A fitted model's guesses for materials that may not exist.

[ML-r2SCAN meta-GGA] BCo2FeTi (P4/mmm): formation energy = -0.22 eV per atom